Surrogate-model predictions for possibly hypothetical materials (not first-principles results)

[ML-DFT-r2SCAN] ordered Hf₀.₅Ti₀.₅NiPdAl (space group P4̄m2): free-carrier plasma frequency = 4.18 eV
[ML-DFT-r2SCAN] amorphous SiO2/HfO2 with an oxide layer of 75% Sc and 25% Pr (remark: a learned potential made the glass; this method failed a lab check; the HfO2 is largely crystalline): ΔVT = -0.268 V
[ML-r2SCAN+rVV10] Ca₁₀Y₂As₂S₉ (space group P6₃mc): bulk modulus B0 = 63 GPa
[ML-DFT-r2SCAN] Co2Ca7O9 (space group P-3m1), at 300 K: lattice contribution to thermal conductivity in the isotopically pure limit = 5.2 W/m-K
[ML-r2SCAN+rVV10 with HSE06 band edges] monolayer Bi2Te3 on Ru(10-10) (remark: this method failed a lab check): n-type Schottky barrier = -0.52 eV
[ML-r2SCAN with hybrid band edges] a-Sn₀.₈La₀.₂O₁.₉/InAlAs₂ gate stack (remark: a learned potential made the glass; this method failed a lab check): electron injection barrier = -0.81 eV
[ML-DFT-r2SCAN] TaSe(AsSe₄) (space group Cmc2₁): high-frequency relative permittivity = 8.3
[ML-DFT-r2SCAN] Ti2TlGaP2O10 (space group P3m1): formation energy per atom = -2.58 eV/atom